Estimates, from a fitted model

ML-estimated band gap [electron volts]:
Ba0.49K0.51SbO3: 3.13
HC2Si3N7: 5.50
CuLaPS: 1.01
K0.8Cs0.2IO4: 3.54
SnH5CI1.71Br1.29N2: 1.85
NaAlSi0.92Ge0.08O4: 6.90
rhombohedral Ca2OS (R-3m, rhombohedral): 4.72
cubic Pb0.65Sr0.35S (Fm-3m, cubic): 1.74